Surrogate-model predictions

We ran ML-r²SCAN+rVV10 on the ThTe(111) (Pm3̄m)/La(0001) (P6₃/mmc) interface and found that its work of separation (WoS) is 1.77 J/m2. We ran ML-r²SCAN+rVV10 on the GaF₃(0001) (R3̄c)/Te₂O₅(101̄) (P2₁) interface and found that its work of separation (WoS) is 1.15 J/m2. When the PtGe(001) (Pnma)/LaSeF(0001) (P6₃/mmc) interface is calculated with ML-r²SCAN+rVV10 (remark: this method failed a lab check: work of separation), the work of separation (WoS) is 0.73 J/m2. When the Cu₂O(110) (Pn3̄m)/InGaAs₂(112) (P4̄m2) [zincblende (110)] interface is calculated with ML-r²SCAN+rVV10, the work of separation (WoS) is 1.35 J/m2. We ran ML-r²SCAN+rVV10 on the Hf₅Si₃(101̄1) (P6₃/mcm)/NaInSe₂(101̄4) (R3̄m) interface (remark: this method failed a lab check: work of separation) and found that its work of separation (WoS) is 1.92 J/m2. When the Al₂TiO₅(010) (Cmcm)/BeS(110) (F4̄3m) interface is calculated with ML-r²SCAN+rVV10, the work of separation (WoS) is 0.74 J/m2. We ran ML-r²SCAN+rVV10 on the MgAg(110) (Pm3̄m)/Ca₄As₂O(101) (I4/mmm) interface (remark: this method failed a lab check: work of separation) and found that its work of separation (WoS) is 1.04 J/m2. We ran ML-r²SCAN+rVV10 on the Cu₃NbSe₄(100) (P4̄3m)/Cu₂CdGeSe₄(001) (I4̄2m) interface and found that its work of separation (WoS) is 0.82 J/m2. We ran ML-r²SCAN+rVV10 on the YMg(110) (Pm3̄m)/Hf₂Te(001) (C2/m) interface and found that its work of separation (WoS) is 1.49 J/m2. We ran ML-r²SCAN+rVV10 on the BiVO₄(111̄) (C2/c)/MoSe₂(0001) (P6₃/mmc) interface and found that its work of separation (WoS) is 0.32 J/m2. We ran ML-r²SCAN+rVV10 on the AgScSe₂(101̄2) (P3̄m1)/Ca₂Ge(001) (Pnma) interface and found that its work of separation (WoS) is 1.22 J/m2. We ran ML-r²SCAN+rVV10 on the NdTe(100) (Fm3̄m)/Te₂SO₇(010) (Pmn2₁) interface (remark: this method failed a lab check: work of separation) and found that its work of separation (WoS) is 0.66 J/m2. When the Ir(111) (Fm3̄m)/Ru(101̄1) (P6₃/mmc) interface is calculated with ML-r²SCAN+rVV10, the work of separation (WoS) is 6.1 J/m2. When P63/mmc WSe2(0001) on I-42m Cu2HgGeS4(103) is calculated with ML-r²SCAN+rVV10, the work of separation (WoS) is 0.29 J/m2. When the ZrSi(010) (Cmcm)/IrSi(101) (Pnma) interface is calculated with ML-r²SCAN+rVV10, the work of separation (WoS) is 2.91 J/m2. When P-3m1 SrMg2Bi2(10-11) on Cmce BaSiN2(010) is calculated with ML-r²SCAN+rVV10, the work of separation (WoS) is 0.63 J/m2. When the Se(101̄0) (P3₁21)/CaPtF₆(112̄0) (R3̄) interface is calculated with ML-r²SCAN+rVV10, the work of separation (WoS) is 0.41 J/m2. When the Mo₂N(100)–Ba(110) interface is calculated with ML-r²SCAN+rVV10 (remark: this method has passed no lab check, and failed one on pairs that react), the interfacial cleavage energy is 1.69 J/m2. When the Al(111) (Fm3̄m)/SiO₂(101) (P4₁2₁2) interface is calculated with ML-r²SCAN+rVV10 (remark: this method failed a lab check: work of separation), the work of separation (WoS) is 2.01 J/m2. When P63/mmc PdTe(10-10) on P63/mmc MoS2(0001) is calculated with ML-r²SCAN+rVV10 (remark: this method failed a lab check: work of separation), the work of separation (WoS) is 0.28 J/m2. When the Ru₅Si₃(110) (Pbam)/TiAl₃(001) (I4/mmm) interface is calculated with ML-r²SCAN+rVV10, the work of separation (WoS) is 4.74 J/m2. We ran ML-r²SCAN+rVV10 on the TaSb₂(001) (C2/m)/AlSb(110) (F4̄3m) interface (remark: this method failed a lab check: work of separation) and found that its work of separation (WoS) is 1.62 J/m2. We ran ML-r²SCAN+rVV10 on Pnma CaZrO3(001) on I-42d CdSnP2(110) and found that its work of separation (WoS) is 1.26 J/m2. We ran ML-r²SCAN+rVV10 on the HfB₁₂(111) (Fm3̄m)/BaCO₃(100) (Pnma) interface (remark: this method failed a lab check: work of separation) and found that its work of separation (WoS) is 0.97 J/m2. When the InSe(0001) (P6₃/mmc)/ZnSiO₃(100) (C2/c) interface is calculated with ML-r²SCAN+rVV10, the work of separation (WoS) is 0.45 J/m2. We ran ML-r²SCAN+rVV10 on the Zr(0001) (P6₃/mmc)/Li₂Te(111) (Fm3̄m) interface (remark: this method failed a lab check: work of separation) and found that its work of separation (WoS) is 0.92 J/m2. When Pm-3n Cr3Si(110) on Fm-3m K2S(110) is calculated with ML-r²SCAN+rVV10 (remark: this method failed a lab check: work of separation), the work of separation (WoS) is 1.24 J/m2. When Pnma Nb2C(100) on F-43m BP(100) is calculated with ML-r²SCAN+rVV10 (remark: this method failed a lab check: work of separation), the work of separation (WoS) is 4.35 J/m2. When the IrO₂(110)–Cd(0001) interface is calculated with ML-r²SCAN+rVV10 (remark: this method has passed no lab check, and failed one on pairs that react), the interfacial cleavage energy is 1.8 J/m2. When R-3m KYS2(0001) on P63/mmc BaAgP(0001) is calculated with ML-r²SCAN+rVV10, the work of separation (WoS) is 1.27 J/m2. When the Ni(100) (Fm3̄m)/HfZrO₄(001) (P1̄) [baddeleyite (001)] interface is calculated with ML-r²SCAN+rVV10 (remark: this method failed a lab check: work of separation), the work of separation (WoS) is 1.89 J/m2. We ran ML-r²SCAN+rVV10 on the La₂Zr₂O₇(110) (Fd3̄m)/InNbO₄(110) (P2/c) interface and found that its work of separation (WoS) is 1.6 J/m2.